{"formula": "La12Sr", "sg": "No. 139", "xc": "ML-DFT (r2SCAN)", "transverse contraction ratio": 0.24}
{"formula": "TaON", "sg": "No. 14", "xc": "ML-DFT (r2SCAN)", "Eb (electron polaron) [meV]": 93}
{"formula": "GaS (0001)/tetragonal GeO2 (100)", "xc": "ML-r2SCAN+rVV10", "interface dipole [eV]": -0.2}
{"formula": "NbFeSb", "sg": "F-43m", "case": "W on Sb's site, in the growth that favours it most", "xc": "ML-r2SCAN with HSE06 band edges", "remark": "further charges may be stable", "charge-state +1 formation energy (EF at the VB maximum) [eV]": 1.8}